Estimated by a model fitted to DFT

surrogate HSE06 gives Sn occupying one Sc site paired with the Sn-on-Sc substitution at nearest-neighbour distance in cubic Sc2O3 a binding energy for all-neutral constituents of 1.46 eV.

estimated HSE06 predicts that the La_Sn-P_O pair in rutile SnO2 has a binding energy in the neutral charge state of 1.99 eV.

ML-r2SCAN predicts that mobile interstitial Cu in charge state +2 in ZnS (zinc-blende) has a migration barrier of 0.46 eV.

ML-estimated r2SCAN predicts that mobile interstitial Si [+2] in SnO in P4/nmm (tetragonal) has a hopping barrier for long-range diffusion of 1.09 eV.

ML-predicted HSE06 predicts that As on N's site next to Mo on Al's site in wurtzite AlN has a binding energy for E_F pinned at the valence band's top of -1.37 eV.

ML-HSE06 predicts that Be(i) in charge state 0 in zinc-blende ZnSe has an activation energy for migration of 0.76 eV.

surrogate HSE06 predicts that a complex of a Ta_Al substitution and a N_i interstitial in sapphire (Al2O3) (remark: shallow levels aren't counted) has a thermodynamic +3/+2 level above the valence band of 1.62 eV.

estimated HSE06 gives a B atom occupying a Si site paired with Pd in place of one Si atom in silicon (remark: shallow levels aren't counted) a transition level above valence band (+1/0) of 0.31 eV.

surrogate HSE06 predicts that the nearest-neighbour pair of Mn substituting for W and interstitial Ni in bulk 2H-WS2 (remark: shallow levels aren't counted) has a +1/0 level relative to the VBM of 0.59 eV.

ML-estimated HSE06 gives the nearest-neighbour pair of the Cr interstitial and Se occupying one O site in beta-Ga2O3 in C2/m a binding energy (positive if they attract) (Se_O(+3) + Cr_i(+3) → Se_O–Cr_i(+6)) of -1.57 eV.

ML-predicted HSE06 gives a nearest-neighbor pair of a Na_i interstitial and substitutional Mg on the Hf sublattice in monoclinic HfO2 a binding energy, neutral complex from neutral partners of 4.78 eV.

ML-predicted HSE06 predicts that interstitially diffusing Zr, q = +2 in YF3 in Pnma (orthorhombic) has a rate-limiting migration barrier of 1.7 eV.

surrogate HSE06 gives a nearest-neighbor pair of a Cu interstitial and a missing Ti atom in rutile TiO2 (remark: shallow levels aren't counted) a +1/-1 ionization level above the VBM of 1.05 eV.

surrogate HSE06 predicts that Cl on the Si site paired with a N atom at an interstitial site in 4H-SiC (remark: shallow levels aren't counted) has a +1/0 charge-state transition energy above the VBM of 1.98 eV.

surrogate HSE06 gives In substituting for Ca and the V_F defect side by side in cubic CaF2 (remark: shallow levels aren't counted) a 0/-1 level, VBM-referenced of 8.47 eV.

estimated HSE06 gives a complex of a C_i interstitial and interstitial hydrogen in wurtzite GaN in P63mc a binding energy (positive if they attract) (Fermi level at the conduction band's bottom) of 1.71 eV.

ML-HSE06 gives a C atom occupying a P site beside As replacing an In atom in zinc-blende InP an energy lowering upon pairing, As_In(+2) + C_P(-1) → As_In–C_P(+1) of 0.93 eV.

estimated HSE06 gives the Cu_i defect and substitutional Zr on the In site on neighbouring sites in bixbyite In2O3 (remark: shallow levels aren't counted) a +3/+2 level relative to the VBM of 1.03 eV.

ML-HSE06 predicts that the nearest-neighbour configuration of interstitial F and the Be_Zr substitutional defect in monoclinic ZrO2 (remark: shallow levels aren't counted) has a transition level above valence band (-1/-3) of 2.29 eV.

ML-HSE06 gives the Sr_Be-O_i complex in wurtzite BeO (remark: shallow levels aren't counted) a 0/-2 level, VBM-referenced of 5.29 eV.

estimated HSE06 gives the As_C-Cu_i pair in diamond (C) (remark: shallow levels aren't counted) a ε(+1/0) − E_V of 2.68 eV.

surrogate HSE06 gives P at a site normally held by Zr in the first coordination shell of Ta occupying one Hf site in HfZrO4 in Pc (an ordered alloy) a binding energy (attraction positive) for P_Zr(-3) + Ta_Hf(-3) → P_Zr–Ta_Hf(-6) of -0.41 eV.

ML-predicted r2SCAN gives the interstitial Fe atom [+1] in MgO (rock-salt) a migration barrier of 0.29 eV.

ML-HSE06 gives interstitial Cl beside a V_O vacancy in wurtzite ZnO a binding energy (positive if they attract) (between neutral defects) of 0.83 eV.